Predictions of a model fitted to DFT for real and hypothetical materials

Calculations on Ca3Gd7Tl7Pb4S21 (space group R-3m) with ML-r2SCAN+rVV10 shifted to the HSE06 gap yield an estimated offset of the absorption onset above the band gap of 0.568 eV. Calculations on CaCr2SnO6 (space group Amm2) with ML-DFT-r2SCAN yield a phonon free energy at 1000 K of -181 meV/atom. Calculations on Ca₂CdGaBi₅Te₉ (space group P2₁) with ML-r2SCAN+rVV10 yield a Debye temperature θ_D from the average phonon frequency of 167 K. Calculations on Fm-3m Cu(100) on Pnma Sr2Sn(001) with ML-r2SCAN+rVV10 with HSE06 band edges (remark: this method failed a lab check) yield a hole barrier height of 0.19 eV.